Properties predicted by machine learning for real and hypothetical materials (not first-principles results):

The (100) surface of ZrSO4 (space group Fdd2) (from the bulk band edges) was studied in ML-DFT-HSE06, where its ionization potential equals 8.06 eV.
A (001)-oriented surface of orthorhombic V<sub>2</sub>SiO<sub>5</sub> (space group Fddd, No. 70) (from the bulk band edges) was studied in ML-r2SCAN+U, where its ionization potential equals 5.48 eV.
A (010)-oriented surface of orthorhombic SnBiAgS<sub>4</sub> (space group Imma, No. 74) (from the bulk band edges) was studied in ML-DFT-HSE06, where its ionization potential equals 6.01 eV.
Within ML-DFT-HSE06, a (100)-oriented surface of monoclinic CaI<sub>2</sub> (space group C2/m, No. 12) (from the bulk band edges) is found to have an ionization potential of 7.25 eV.
Within ML-DFT-HSE06, a (0001)-oriented surface of rhombohedral AgTlNa<sub>2</sub>F<sub>6</sub> (space group R3, No. 146) (from the bulk band edges) is found to have an ionization potential of 7.21 eV.
Within ML-DFT-r2SCAN, the (041) surface of Na6CeO5 (space group Cmcm) (from the bulk band edges) is found to have an ionization potential of 3.34 eV.
A (111)-oriented surface of triclinic Cd<sub>2</sub>In<sub>5</sub>O<sub>12</sub> (space group P1, No. 1) (from the bulk band edges) was studied in ML-r2SCAN+U, where its ionization potential equals 6.29 eV.
Within ML-r2SCAN+rVV10, a (20-1)-oriented surface of triclinic Ge<sub>6</sub>H<sub>6</sub>CdN<sub>10</sub>O<sub>2</sub>S (space group P-1, No. 2) (from the bulk band edges) is found to have an ionization potential of 6.15 eV.
Within ML-DFT-HSE06, the (0001) surface of Ca2SrTeS6 (space group R-3) (from the bulk band edges) is found to have an ionization potential of 6.29 eV.
Within ML-DFT-r2SCAN, a (20-1)-oriented surface of monoclinic ThNa<sub>2</sub>Cs<sub>2</sub>O<sub>4</sub> (space group C2/m, No. 12) (from the bulk band edges) is found to have an ionization potential of 2.33 eV.
The (010) surface of DyCl3 (space group Cmcm) (from the bulk band edges) was studied in ML-DFT-HSE06 (remark: 4f levels left out), where its ionization potential equals 8.39 eV.
A (110)-oriented surface of tetragonal ordered In<sub>0.5</sub>Ga<sub>0.5</sub>Cl<sub>2</sub> (space group P4<sub>2</sub>/nnm, No. 134) (from the bulk band edges) was studied in ML-r2SCAN+rVV10, where its ionization potential equals 7.02 eV.
A (110)-oriented surface of tetragonal MoCr<sub>2</sub>SeO<sub>10</sub> (space group P-4m2, No. 115) (from the bulk band edges) was studied in ML-r2SCAN+U, where its ionization potential equals 7.35 eV.
Within ML-r2SCAN+rVV10, the (201) surface of NdAgTe2 (space group P-421m) (from the bulk band edges) (remark: 4f levels left out) is found to have an ionization potential of 5.03 eV.
A (30-32)-oriented surface of hexagonal BaF<sub>2</sub> (space group P-62m, No. 189) (from the bulk band edges) was studied in ML-DFT-r2SCAN, where its ionization potential equals 7.41 eV.
Within ML-r2SCAN+rVV10, a (331)-oriented surface of cubic PaK<sub>2</sub>Cl<sub>6</sub> (space group Fm-3m, No. 225) (from the bulk band edges) is found to have an ionization potential of 4.71 eV.